Crystal	Space group	Functional	Birefringence at long wavelengths
Ba4Ta2TeO12	R3m	ML-r2SCAN shifted to the HSE06 gap	0.044